ML estimates (not calculations).

When the junction between In0.0625Al0.875Ga0.0625N and InAlN (In fraction 0.0625) (substrate: Al0.375Ga0.625N(0001)) is calculated with ML-HSE06 + spin-orbit coupling (remark: this method failed a lab check), the band offset CBM(In0.0625Al0.9375N) − CBM(In0.0625Al0.875Ga0.0625N) is 0.09 eV.

We ran ML-HSE06 + spin-orbit coupling on Zn0.9375Cd0.0625S0.125Te0.875/In0.5625Al0.4375P on GaAs(110) (remark: this method failed a lab check) and found that its band offset CBM(In0.5625Al0.4375P) − CBM(Zn0.9375Cd0.0625S0.125Te0.875) is -0.22 eV.

We ran ML-HSE06 + spin-orbit coupling on the junction between InGaSb (In fraction 0.625) and GaSb (substrate: InSb(110)) (remark: this method failed a lab check) and found that its band offset CBM(GaSb) − CBM(In0.625Ga0.375Sb) is -0.08 eV.

When ZnSe0.625Te0.375/Hg0.625Zn0.375Se on InP(001) is calculated with ML-HSE06 + spin-orbit coupling (remark: this method failed a lab check), the band offset CBM(Hg0.625Zn0.375Se) − CBM(ZnSe0.625Te0.375) is -1.40 eV.

When the junction between Al0.0625Ga0.9375As0.5625Sb0.4375 and GaAsSb (Sb fraction 0.6875) (substrate: GaSb(001)) is calculated with ML-HSE06 + spin-orbit coupling (remark: this method failed a lab check), the band offset CBM(GaAs0.3125Sb0.6875) − CBM(Al0.0625Ga0.9375As0.5625Sb0.4375) is 0.09 eV.

When GaAs/Al0.1875Ga0.8125As on AlAs(001) is calculated with ML-HSE06 + spin-orbit coupling (remark: this method failed a lab check), the band offset CBM(Al0.1875Ga0.8125As) − CBM(GaAs) is 0.12 eV.

We ran ML-HSE06 + spin-orbit coupling on the junction between SiGe (Ge fraction 0.90625) and SiGe (Ge fraction 0.0625) (substrate: Si(110)) (remark: this method failed a lab check) and found that its band offset CBM(Si0.9375Ge0.0625) − CBM(Si0.09375Ge0.90625) is -0.13 eV.

We ran ML-HSE06 + spin-orbit coupling on the junction between Cd0.625Mg0.375Se0.875Te0.125 and Hg0.375Zn0.625Se0.625Te0.375 (substrate: InAs(001)) (remark: this method failed a lab check) and found that its band offset CBM(Hg0.375Zn0.625Se0.625Te0.375) − CBM(Cd0.625Mg0.375Se0.875Te0.125) is -0.42 eV.

We ran ML-HSE06 + spin-orbit coupling on the junction between AlGaN (Al fraction 0.125) and MgZnO (Mg fraction 0.25) (substrate: GaN(10−10)) (remark: this method failed a lab check) and found that its band offset CBM(Mg0.25Zn0.75O) − CBM(Al0.125Ga0.875N) is -0.18 eV.

We ran ML-HSE06 + spin-orbit coupling on the junction between InGaP (In fraction 0.875) and In0.375Al0.1875Ga0.4375As (substrate: InP(110)) (remark: this method failed a lab check) and found that its band offset CBM(In0.375Al0.1875Ga0.4375As) − CBM(In0.875Ga0.125P) is -0.08 eV.

When the junction between InGaP (In fraction 0.5) and InAlAs (In fraction 0.125) (substrate: InAs(001)) is calculated with ML-HSE06 + spin-orbit coupling (remark: this method failed a lab check), the band offset CBM(In0.125Al0.875As) − CBM(In0.5Ga0.5P) is 0.35 eV.

We ran ML-HSE06 + spin-orbit coupling on Ge/Si0.9375Ge0.0625 on GaAs(110) (remark: this method failed a lab check) and found that its band offset CBM(Si0.9375Ge0.0625) − CBM(Ge) is -0.42 eV.